ML estimates for known or invented materials

Compound	Symmetry	Method	Result
La2PtZnIn	P21/m	ML-r2SCAN	volume-normalised absorption cross-section of a small spherical particle in water over 700–1350 nm 5.27 μm²/μm³
SrPtO3	#63	ML-r2SCAN	c-axis hole mass m_h,c 1.44 mₑ
Y18Sn10GeBi3	#63	ML-r2SCAN+rVV10	stiffness coefficient c11 132 GPa
SnSb2Ga8	#2	ML-r2SCAN	V/N 24.0 Å3/atom
BaSr3Ge2	Pmc21	ML-r2SCAN	conduction-band polaron binding energy 8 meV
Nb3Co5Ni4Ir7Pt3	#139	ML-r2SCAN	largest principal plasma frequency 3.95 eV
MgAl2SiAs4	#121	ML-r2SCAN shifted to the HSE06 gap	birefringence value (Δn) at λ = 589 nm 0.033
Mg(0001) on La2O3(0001) (A-type sesquioxide structure)	-	ML-r2SCAN+rVV10	interlayer distance at the interface 2.10 Å
Ba13Zn2Sn3Bi13	#14	ML-r2SCAN+rVV10	stiffness coefficient c11 51 GPa
CuMg11Ni12O24	P-1	ML-r2SCAN+U	⟨ω_ph⟩ 358 1/cm
Cr3Al5O12	#12	ML-r2SCAN+U	largest spin magnetic moment in an atom-centered sphere 2.43 μB
MgGaAl	Pnma	ML-r2SCAN	stiffness coefficient c33 114 GPa
Co2Cu2MoO6	P212121	ML-r2SCAN+U and HSE06	maximum clamped-film piezoelectric constant e_31,f 0.222 C/m2
MnGe3PRh3	Pmmm	ML-r2SCAN	B/G 2.26
Zr6NbAl2Ga2Ru	#139	ML-r2SCAN	ρλ product along the least favorable axis 30.3 ×10⁻¹⁶ Ω m²
Ti2HgSi	P4/mmm	ML-r2SCAN	minimum plasma frequency 2.80 eV